# Values estimated by a neural network for materials that may not exist (not first-principles results)

Compound	Space group	Case	Method	Remark	Result
RuAl (110) bonded to β-YF3-structured YF$_{3}$ (001)	-	-	ML-r2SCAN+rVV10	this method failed a lab check	interfacial work of separation 0.74 J m-2
Imma Zn2SnO4(011) [spinel (111)] on Fd-3m Ge(110), fit 2	-	-	ML-r2SCAN+rVV10 with HSE06 band edges	-	valence-band offset (Zn$_{2}$SnO$_{4}$ minus Ge) -2.64 eV
Pb$_{2}$O$_{7}$Te$_{10}$ (110)	P4/mmm	-	ML-r2SCAN+rVV10	-	surface energy γ 0.30 J m-2
thorium erbium germanide ThErGe	I4/mmm	-	ML-r2SCAN	-	formation enthalpy -0.69 eV/atom
amorphous W59B29Co12	-	-	ML-r2SCAN	a learned potential made the glass; the modulus is about 15% above a fully relaxed glass's	Young's modulus 273 GPa
amorphous Ta$_{2}$O$_{5}$-Al$_{2}$O$_{3}$-ZrO$_{2}$-Sc$_{2}$O$_{3}$ (31.9 mol% ZrO$_{2}$, 16.8 mol% Al$_{2}$O$_{3}$ and 3.4 mol% Sc$_{2}$O$_{3}$, balance Ta$_{2}$O$_{5}$)	-	-	ML-r2SCAN+rVV10	a learned potential made the glass	ρ 6.56 g/cm3
Ba-Au-Zn compound Ba$_{8}$Au$_{3}$Zn	R$\bar{3}$m	-	ML-r2SCAN+rVV10	-	estimated energy band gap 0.00 eV
Co$_{3}$Pt–a-SiO$_{2}$ interface	-	-	ML-r2SCAN	a learned potential made the glass; this method failed a lab check	effective work function (EWF) 4.50 eV
YGaTe3	Cmc21	neutral Y vacancy, Y-rich	ML-r2SCAN	-	ΔE$_{f}$ 6.09 eV
WO3	Pnma	Ag on W's site	an ML model of the study of a defect (r2SCAN, against HSE06's band edges)	further charges may be stable	defect formation energy at mid-gap under the most favorable growth conditions 5.46 eV
amorphous As$_{37}$Te$_{63}$	-	-	an ML model of a learned potential	-	ρ 5.49 g/cm3
junction between K$_{0.5}$Ag$_{0.5}$NbO$_{3}$ and AgTaO$_{3}$, (001) orientation, at the in-plane lattice constant of BaSnO$_{3}$	-	-	an ML model of a dielectric-dependent hybrid with spin–orbit coupling	this method failed a lab check	valence-band offset (K$_{0.5}$Ag$_{0.5}$NbO$_{3}$ minus AgTaO$_{3}$) -0.06 eV
Sn(100) on YF3(001) (β-YF3 structure)	-	-	ML-r2SCAN+rVV10 with HSE06 band edges	-	electron injection barrier 4.36 eV
Pt$_{3}$Si/β-Ga$_{2}$O$_{3}$ (100) interface	-	-	ML-r2SCAN	-	interfacial energy σ 1.33 J m-2
Ho$_{3}$Zr$_{3}$Si$_{2}$NiPd$_{3}$	Pnma	-	ML-r2SCAN, from the Fermi surface	-	⟨ω$_{p}$⟩ 1.84 eV
Sc6Ta6Nb3GeIr2	Fd-3m	neutral Sc vacancy, Sc-rich	ML-r2SCAN	-	ΔE$_{f}$ 2.75 eV
junction between SrGeO$_{3}$ and PbTiO$_{3}$, (001) orientation, at the in-plane lattice constant of SrTiO$_{3}$	-	-	an ML model of a dielectric-dependent hybrid with spin–orbit coupling	this method failed a lab check	valence-band offset (SrGeO$_{3}$ minus PbTiO$_{3}$) -1.10 eV
amorphous Ba51Al35Sr14 oxide	-	-	ML-r2SCAN with HSE06's shift	a learned potential made the glass; this method failed a lab check	estimated optical band gap (Tauc) 4.47 eV
Ti2FeIr2RhAl2	P-4m2	-	ML-r2SCAN	-	Drude plasma frequency 3.08 eV
junction between In$_{0.1875}$Ga$_{0.8125}$Sb and GaP$_{0.6875}$Sb$_{0.3125}$, (110) orientation, at the in-plane lattice constant of AlAs$_{0.9375}$Sb$_{0.0625}$	-	-	ML-HSE06 with spin–orbit coupling	this method failed a lab check	valence-band offset (In$_{0.1875}$Ga$_{0.8125}$Sb minus GaP$_{0.6875}$Sb$_{0.3125}$) 1.02 eV
BaSnRuO5	P-1	-	ML-r2SCAN	-	electron effective mass 3.0 mₑ
junction between In$_{0.875}$Ga$_{0.125}$As and AlAs$_{0.0625}$Sb$_{0.9375}$, (001) orientation, at the in-plane lattice constant of In$_{0.5}$Al$_{0.5}$As	-	-	ML-HSE06 with spin–orbit coupling	this method failed a lab check	valence-band offset (In$_{0.875}$Ga$_{0.125}$As minus AlAs$_{0.0625}$Sb$_{0.9375}$) -0.31 eV
copper gold aluminum antimonide Cu$_{2}$Au$_{4}$AlSb	R$\bar{3}$m	-	ML-r2SCAN+rVV10	-	formation enthalpy -0.05 eV/atom
titanium sulfide Ti$_{8}$S$_{3}$	C2/m	(20$\bar{1}$)-oriented surface	ML-r2SCAN+rVV10	-	surface energy γ 1.97 J m-2